# Properties predicted by machine learning

* Si9Ni12As2P (Pm): ML-r2SCAN predicted bandgap energy 0.00 eV
* a-GaSiTe (atomic ratio Ga:Si:Te = 33:9:58): ML-r²SCAN+rVV10 (remark: a learned potential made the glass) Young's modulus (Y) 28.7 GPa
* monoclinic BiCuGe$_2$S$_6$ (C2/c): ML-r2SCAN compression modulus 30.5 GPa
* Ta6Ni6C (Fd-3m), Ni and Ta on each other's sites, charge: 0: ML-r2SCAN formation energy of a close antisite pair 1.28 eV
* single-layer MoSSe (Se side down) in contact with In(101): ML-r²SCAN+rVV10 with HSE06 band edges (remark: this method failed a lab check) Schottky barrier to the conduction band 0.55 eV
* La3NO3 (C2/m): ML-r²SCAN+rVV10 predicted bandgap energy 1.91 eV
* monoclinic H$_{17}$C$_{10}$SeN$_6$O$_4$ (Cm): ML-r²SCAN+rVV10 predicted bandgap energy 1.78 eV
* rhombohedral ordered Sc$_{0.6}$In$_{0.4}$N (R-3m): ML-r2SCAN ε$_∞$ (r2SCAN) 8.6